- Sr(001) on HfSi2(101) (C49 structure): ML-r²SCAN+rVV10 (remark: this method failed a lab check) work of interfacial separation per unit area 1.74 J/m²
- Ag (001)/α-cristobalite-type SiO₂ (101): ML-r²SCAN+rVV10 (remark: this method failed a lab check) work of interfacial separation per unit area 0.30 J/m²
- Re (0001)/Si-terminated RuSi (111): ML-r²SCAN+rVV10 (remark: this method failed a lab check) work of interfacial separation per unit area 4.03 J/m²
- Fe (110)/AlN (10−10): ML-r²SCAN+rVV10 (remark: this method failed a lab check) work of interfacial separation per unit area 2.79 J/m²
- NiAl (110)/B-terminated NbB₂ (0001): ML-r²SCAN+rVV10 (remark: this method failed a lab check) work of interfacial separation per unit area 3.40 J/m²
- Ir (111)/Ta-terminated Ta₂N (10−11): ML-r²SCAN+rVV10 (remark: this method failed a lab check) work of interfacial separation per unit area 5.80 J/m²
- Ca (111)/NaCl (001): ML-r²SCAN+rVV10 (remark: this method failed a lab check) work of interfacial separation per unit area 0.25 J/m²
- Al (111)/Sc₂O₃ (110): ML-r²SCAN+rVV10 (remark: this method failed a lab check) work of interfacial separation per unit area 1.09 J/m²
- Ba (110)/C-terminated Ti₃AlC (111): ML-r²SCAN+rVV10 (remark: this method failed a lab check) work of interfacial separation per unit area 2.10 J/m²
- Ag (001)/YF₃ (001): ML-r²SCAN+rVV10 (remark: this method failed a lab check) work of interfacial separation per unit area 0.55 J/m²
- Cu₃Au (111)/HfN (110): ML-r²SCAN+rVV10 (remark: this method failed a lab check) work of interfacial separation per unit area 3.01 J/m²
- Al (111)/ZrC (110): ML-r²SCAN+rVV10 (remark: this method failed a lab check) work of interfacial separation per unit area 3.67 J/m²
- Ni (001)/V₂C (110): ML-r²SCAN+rVV10 (remark: this method failed a lab check) work of interfacial separation per unit area 4.64 J/m²
- CuPd (110)/ThO₂ (111): ML-r²SCAN+rVV10 (remark: this method failed a lab check) work of interfacial separation per unit area 1.25 J/m²
- Rh (001)/Ti-terminated Ti₅Si₃ (0001): ML-r²SCAN+rVV10 (remark: this method failed a lab check) work of interfacial separation per unit area 5.42 J/m²
- Ni(001) on CaF2(110) (fluorite structure): ML-r²SCAN+rVV10 (remark: this method failed a lab check) work of interfacial separation per unit area 0.71 J/m²
- CoAl (110)/KBr (001): ML-r²SCAN+rVV10 (remark: this method failed a lab check) work of interfacial separation per unit area 0.33 J/m²
- Cu₃Au (111)/MoO₂ (010): ML-r²SCAN+rVV10 (remark: this method failed a lab check) work of interfacial separation per unit area 0.93 J/m²
- Na (110)/B-terminated W₂B (001): ML-r²SCAN+rVV10 (remark: this method failed a lab check) work of interfacial separation per unit area 1.53 J/m²
- Ta (110)/Mg₂SiO₄ (100): ML-r²SCAN+rVV10 (remark: this method failed a lab check) work of interfacial separation per unit area 1.24 J/m²
- TiAl (101)/ZrN (001): ML-r²SCAN+rVV10 (remark: this method failed a lab check) work of interfacial separation per unit area 2.43 J/m²
- Li(110) on MgO(001) (rock salt structure): ML-r²SCAN+rVV10 (remark: this method failed a lab check) work of interfacial separation per unit area 0.59 J/m²
- Pb (001)/quartz-type GeO₂ (0001): ML-r²SCAN+rVV10 (remark: this method failed a lab check) work of interfacial separation per unit area 0.29 J/m²
- W (110)/Ti-terminated Ti₂AlN (0001): ML-r²SCAN+rVV10 (remark: this method failed a lab check) work of interfacial separation per unit area 5.93 J/m²